crystal	space group	functional	elastic constant (C44) [GPa]
hexagonal Hf6Pd9Ta	#185	ML-r2SCAN	49
orthorhombic Al3Er2Ge4	#64	ML-r2SCAN	44
monoclinic Cu8InTc2Ti10Zn8	#6	ML-r2SCAN	69
triclinic Ca4O8RaSrZn2	#1	ML-r²SCAN+rVV10	46
orthorhombic GaLa23Ni6Sb6Te	#44	ML-r2SCAN	21
rhombohedral vanadium monotelluride	#166	ML-r²SCAN+rVV10	15
rhombohedral BaC2O6Ti	#148	ML-r²SCAN+U	19
orthorhombic ordered Ba0.5Ca0.5CuO2	#51	ML-r²SCAN and HSE06	27